Estimates, from a fitted model

For each compound: ML-estimated ΔH_f [eV atom⁻¹]; ML-estimated atomic volume [Å³]
Rh0.75Cr0.25O2: -1.12, 10.36
Cs4H3S3Br: -1.11, 30.0
VCl4: -1.28, 24.7
OBe3 (R-3m, no. 166): -1.14, 7.72
FeBi: 0.14, 20.6
CeOs2: -0.26, 18.58
Ca2.07As2.93In3: -0.73, 25.7
Rb0.7Li0.3Ru4O8: -1.24, 11.69